Estimated by a model fitted to DFT

We ran estimated HSE06 on Ta migration by the vacancy mechanism in GaP (F-43m) (zinc-blende, on Ga's site, paired with a vacancy of Ga, charge -1) and found that its migration barrier is 2.25 eV.
We ran surrogate HSE06 on Cu on Hf's site next to S on O's site in HfO2 (Pca21) and found that its binding energy E<sub>b</sub> for Fermi level in the middle of the gap (positive if bound) is 1.41 eV.
When a substitutional B impurity complexed with Cl in an interstitial position in Si is calculated with ML-estimated HSE06, the binding energy E<sub>b</sub> for Fermi level at the valence band maximum (positive if bound) is 0.77 eV.
We ran ML-predicted HSE06 on Ag on the Ga site complexed with antisite Zn on the Ga sublattice in InGaZnO<sub>4</sub> (No. 10) (alloy with ordered site occupancy) and found that its binding energy E<sub>b</sub> for Ag<sub>Ga</sub><sup>-2</sup> + Zn<sub>Ga</sub><sup>-1</sup> -> (Ag<sub>Ga</sub>–Zn<sub>Ga</sub>)<sup>-3</sup> (positive if bound) is -0.78 eV.